According to ML-r2SCAN, CaAl10Ge3Ir4Rh2 in Pmm2 has a resistivity times mean free path along best axis of 13.9 ×10⁻¹⁶ Ω m².
At the ML-r2SCAN level, Cu$_{3}$In$_{12}$Sn in P4/nmm, #129 shows a resistivity times mean free path along best axis of 9.7 ×10⁻¹⁶ Ω m².
At the ML-r2SCAN level, VCr$_{3}$FeTe$_{2}$ in P4$_{2}$mc, #105 shows a resistivity times mean free path along best axis of 22.6 ×10⁻¹⁶ Ω m².
According to ML-r2SCAN, ThFeAl$_{5}$ in P4/mmm, #123 has a resistivity times mean free path along best axis of 24.7 ×10⁻¹⁶ Ω m².